# Surrogate-model predictions for real and hypothetical materials (not simulated directly)

According to ML-r2SCAN+rVV10, amorphous Hf$_{0.52}$Sc$_{0.31}$Lu$_{0.17}$O$_{1.76}$ (remark: a learned potential made the glass) has a modulus of elasticity of 140 GPa.
According to ML-r2SCAN+rVV10, amorphous Ga$_{0.72}$Zn$_{0.16}$W$_{0.12}$O$_{1.6}$ (remark: a learned potential made the glass) has a modulus of elasticity of 87 GPa.
According to ML-r2SCAN+rVV10, amorphous Si$_{0.54}$Ba$_{0.3}$B$_{0.16}$O$_{1.62}$ (remark: a learned potential made the glass) has a modulus of elasticity of 48 GPa.
At the ML-DFT (r2SCAN) level, amorphous Fe$_{0.85}$Ca$_{0.08}$P$_{0.07}$ (remark: a learned potential made the glass; the modulus is about 15% above a fully relaxed glass's) shows a modulus of elasticity of 111 GPa.